Cs3TaTe2S2 (#62) by ML-r²SCAN+rVV10 => me* 1.81 m0
cesium magnesium lanthanum fluoride CsMgLaF6 (#74) by ML-r2SCAN => me* 8.8 m0
Y5Se3Br3O12 (C2/m) by ML-r2SCAN => me* 1.62 m0
Ge11H11NO5 (#2) by ML-r²SCAN+rVV10 => me* 1.46 m0
SrCa2InBiO6 (R-3c) by ML-r²SCAN+U => me* 0.75 m0
NdH2Cl (#166) by ML-r²SCAN+rVV10 => me* 0.93 m0
Ga3AlN4 (Pbcn) by ML-r2SCAN => me* 0.229 m0
PrSmTe3 (Pnma) by ML-r²SCAN+rVV10 => me* 0.43 m0
Ca3In2GaAg3Te9 (Amm2) by ML-r²SCAN+rVV10, without spin-orbit coupling, over all directions => me* 0.33 m0
ScTiH20N20 (#2) by ML-r²SCAN+rVV10 => me* 15.5 m0
Rb2MnGeS4 (#82) by ML-r²SCAN+rVV10 => me* 2.72 m0
C10H22As4S2 (P21/c) by ML-r²SCAN+rVV10 => me* 1.94 m0
Ca4GeSe6 (#9) by ML-r²SCAN+rVV10 => me* 0.58 m0
Cu(O2)F3 (#10) by ML-r²SCAN+rVV10 => me* 2.9 m0
Rb2HfSc2Si3O12 (#2) by ML-r2SCAN => me* 4.1 m0
KBe2AsH2 (#63) by ML-r2SCAN => me* 0.56 m0
Sr4Ge5Si3O20 (#1), carriers: electrons by ML-HSE06 with spin-orbit coupling where it matters, over all directions => me* 0.49 m0
Al12Ga2BAs11O42 (P21/m) by ML-r2SCAN => me* 2.30 m0
strontium indium palladium oxide SrIn2PdO5 (#127) by ML-r2SCAN => me* 0.43 m0
Ca2TeO5 (#15) by ML-r2SCAN => me* 0.57 m0
K3Ca2AmO6 (C2/m) by ML-r2SCAN => me* 13.6 m0
Ba3CaAs2O9 (#71) by ML-r2SCAN => me* 0.49 m0
Ra8BiSb3H4 (P2/m) by ML-r²SCAN+rVV10 => me* 0.47 m0
Na3Mg2NbTe4Au6Se8 (#2) by ML-r²SCAN+rVV10 => me* 0.74 m0